Neural-network predictions for possibly hypothetical materials (not first-principles results):

ML-DFT-HSE06 gives K2NaScF6 (No. 225) an estimated band gap in the presence of spin-orbit coupling of 9.09 eV.

ML-DFT-r2SCAN predicts that HfRh4Ge6 (I-42m) has a reflectivity at 633 nm of 45.5 %.